Formula  Method  Remark  Work of interfacial separation per unit area [J m⁻²]
Ca(111) on YF3(001) (β-YF3 structure)  ML-r²SCAN+rVV10  this method failed a lab check  1.0
anti-rutile-type Ti$_{2}$N (110) covered by Au (001)  ML-r²SCAN+rVV10  this method failed a lab check  3.5